A fitted model's guesses for possibly hypothetical materials:

ML-r2SCAN run on orthorhombic Y₅MgAs₂Pt₂ [Pmmm, #47] finished: average linear thermal expansion coefficient at 300 K = 11.6 10⁻⁶/K
ML-r2SCAN, quasi-harmonic to first order run on Ca4PtO6 [R-3c] finished: αV/3 at 300 K (r2SCAN) = 12.2 10⁻⁶/K
ML-r2SCAN, quasi-harmonic to first order run on tetragonal Ti₂MoSi₂ [P4/mbm, #127] finished: αV/3 at 300 K (r2SCAN) = 7.1 10⁻⁶/K
ML-r2SCAN, quasi-harmonic to first order run on monoclinic ScV₇Sb₂O₂₄ [Cm, #8] finished: αV/3 at 300 K (r2SCAN) = 5.8 10⁻⁶/K
ML-r2SCAN, quasi-harmonic to first order run on tetragonal Ag₄TiTe₄ [I4̄2m, #121] finished: αV/3 at 300 K (r2SCAN) = 10.5 10⁻⁶/K
ML-r2SCAN, quasi-harmonic to first order run on tetragonal Cr₆C [P4/mmm, #123] finished: αV/3 at 300 K (r2SCAN) = 9.3 10⁻⁶/K
ML-r2SCAN, quasi-harmonic to first order run on Cd4Te3O11(TeO3) [P-1] finished: αV/3 at 300 K (r2SCAN) = 9.1 10⁻⁶/K
ML-r2SCAN, quasi-harmonic to first order run on orthorhombic Pd₆Sn₂B [C222₁, #20] finished: αV/3 at 300 K (r2SCAN) = 13.6 10⁻⁶/K